Predictions of a model fitted to DFT for known or invented materials (not simulated directly).

When Ta2AlGe5 (P4/mmm) is calculated with ML-PBEsol, the room-temperature resistivity is 22.9 μΩ cm. We ran ML-PBEsol+SOC on BaZn5 (P6/mmm) and found that its room-temperature resistivity is 30.4 μΩ cm. When Pt3Sn2Bi (P2/m) is calculated with ML-PBEsol, the room-temperature resistivity is 12.6 μΩ cm. We ran ML-r²SCAN on Ti3GaC (Pm-3m) and found that its room-temperature resistivity is 46.3 μΩ cm. When FeSi6Tc (I4/mmm) is calculated with ML-r²SCAN, the room-temperature resistivity is 30.5 μΩ cm. When Ir2Al9 (Cm) is calculated with ML-PBEsol, the room-temperature resistivity is 41.2 μΩ cm. We ran ML-r²SCAN on Y3Ni20As6 (Fm-3m) and found that its room-temperature resistivity is 75 μΩ cm. We ran ML-r²SCAN on FeMg3 (C2/m) and found that its room-temperature resistivity is 26.8 μΩ cm.